# Learned estimates of DFT results for real and hypothetical materials

When orthorhombic Na2Se in Pnma, #62 is calculated with ML-TASK, the estimated E_gap is 3.87 eV.
We ran ML-r2SCAN+rVV10 with HSE06 band edges on Mg on Y's site in YSbSe3 in P21/m (in the growth that favours it most) (remark: further charges may be stable) and found that its formation energy with the Fermi level at midgap is 0.02 eV.
We ran ML-r2SCAN on Co3As5O12 in P1 and found that its r2SCAN high-frequency relative permittivity is 4.20.
We ran ML-r2SCAN on the (001) surface of PtTe5 in P21/m and found that its surface energy σ is 0.13 J m⁻².
When a (100)-oriented monoclinic As2S5 surface in C2/c, #15 (from the bulk band edges) is calculated with ML-HSE06, the E_vac − E_VBM is 6.08 eV.
We ran ML-r2SCAN with HSE06's shift on amorphous HfO2-TiO2-Ta2O5-ZrO2 (molar ratio 67.4:17.9:5.3:9.5) (remark: a learned potential made the glass; this method failed a lab check) and found that its estimated band gap energy by the Tauc method is 4.39 eV.
When Mg substituting for Y (Mg_Y) in cubic KY3F10 in Fm-3m, #225 (under the most favorable growth conditions for the defect) is calculated with ML-r2SCAN with HSE06 band edges (remark: further charges may be stable), the formation energy with the Fermi level at midgap is -0.43 eV.
When Rh3Y on top of a-Al2O3 is calculated with ML-r2SCAN (remark: a learned potential made the glass; this method failed a lab check), the eWF is 4.08 eV.
We ran ML-r2SCAN on rhombohedral Zr12Al3Sb in R3, #146 and found that its bulk modulus K is 102 GPa.
When the junction between YScO3 and BaTiO3 on a (001) KTa0.5Nb0.5O3 substrate is calculated with an ML model of a dielectric-dependent hybrid + spin-orbit coupling (remark: this method failed a lab check), the band offset VBM(YScO3) − VBM(BaTiO3) is -0.28 eV.
We ran ML-r2SCAN+rVV10 with HSE06 band edges on cubic KBr (100) with a fcc Ag (111) overlayer (remark: this method failed a lab check) and found that its Schottky barrier to the conduction band is 2.27 eV.
We ran ML-HSE06 + spin-orbit coupling on the junction between InGaAs (43.75% In) and MgSeTe (6.25% Te) on a (001) GaAs substrate (remark: this method failed a lab check) and found that its band offset VBM(In0.4375Ga0.5625As) − VBM(MgSe0.9375Te0.0625) is 1.51 eV.